Machine-learning estimates, not calculations

With ML-r2SCAN+rVV10, we obtain for cubic RhSi(110) deposited on trigonal Si3N4(10-10) (remark: this method failed a lab check: work of separation) a work of separation of 2 J/m².
With ML-r2SCAN+rVV10, we obtain for orthorhombic AgCu2PS4(010) deposited on hexagonal BaAgP(11-20) a work of separation of 0.8 J/m².